These calculated values have been blurred a little, so none is exact

With approximate HSE, we obtain for the hydrogen-carbon pair (H_i–C_O) in bixbyite In2O3 (remark: the host may rearrange around C_O–H_i(+3)) a transition level above valence band (+3/+1) of 2.03 eV. With approximate HSE, we obtain for the oxygen-silicon pair (O_i–Si_Hf) in monoclinic HfO2 a transition level above valence band (+2/+1) of 0.77 eV. Calculations on the silicon-magnesium pair (SiZr–MgZr) in monoclinic ZrO2 (No. 14) with approximate HSE (remark: the host may rearrange around Mg_Zr–Si_Zr(+1); a lower state of Mg_Zr–Si_Zr(+1) may be missing; the host may rearrange around Mg_Zr–Si_Zr(0)) yield a transition level above valence band (+1/0) of 0.67 eV. With approximate HSE, we obtain for W on Hf's site next to a vacancy of Hf in HfZrO4 (Pc) (an ordered alloy) (remark: W_Hf–v_Hf can rearrange into a lower defect; a level of W_Hf–v_Hf may be missing) a transition level above valence band (-2/-3) of 3.91 eV. With approximate HSE, we obtain for Y on Zr's site next to Y on Zr's site in ZrSiO4 (I41/amd) a transition level above valence band (-1/-2) of 0.62 eV. With approximate HSE, we obtain for the antimony-carbon pair (SbSi–CSi) in diamond cubic Si (No. 227) a transition level above valence band (+1/0) of 1.25 eV. Calculations on the vacancy-niobium pair (VTi–NbTi) in anatase TiO2 (No. 141) with approximate HSE (remark: the host may rearrange around Nb_Ti–v_Ti(+2); the host may rearrange around Nb_Ti–v_Ti(+1)) yield a transition level above valence band (+2/+1) of 0.93 eV. With approximate HSE, we obtain for the tungsten-gallium pair (WIn–GaZn) in monoclinic InGaZnO4 (No. 10) (alloy in an ordered configuration) a transition level above valence band (+3/+2) of 2.15 eV. Calculations on Si on B's site next to a vacancy of N in h-BN (P63/mmc) with approximate HSE yield a transition level above valence band (+2/+1) of 1.02 eV. Calculations on B on Al's site next to a vacancy of N in wurtzite AlN (P63mc) with approximate HSE (remark: B_Al–v_N can rearrange into a lower defect) yield a transition level above valence band (+1/0) of 4.84 eV. With approximate HSE, we obtain for C on O's site in alpha-quartz SiO2 (P3221) a transition level above valence band (+2/0) of 1.52 eV. With approximate HSE, we obtain for the vacancy-zinc pair (VGa–ZnGa) in zinc-blende GaAs (remark: the host may rearrange around Zn_Ga–v_Ga(-1); Zn_Ga–v_Ga can rearrange into a lower defect) a transition level above valence band (-1/-2) of 0.76 eV. With approximate HSE, we obtain for Hf on Al's site next to Si on Al's site in alpha-Al2O3 (R-3c) a transition level above valence band (0/-2) of 7.31 eV. Calculations on the vacancy-silver pair (VTe–AgCd) in sphalerite-type CdTe with approximate HSE yield a transition level above valence band (+1/-1) of 1.32 eV. With approximate HSE, we obtain for the vacancy-hafnium pair (VO–HfLa) in hexagonal La2O3 a transition level above valence band (+1/-2) of 4.85 eV.